Values estimated by a neural network for known or invented materials (not calculations):

## Li3MnGa2C2 in P3m1
ML-r²SCAN results
elastic constant (C13): 15 GPa